# Predictions of a model fitted to DFT for materials that may not exist

* NdRh2Si2 (space group C2/c): ML-r²SCAN enthalpy of formation -1.08 eV/atom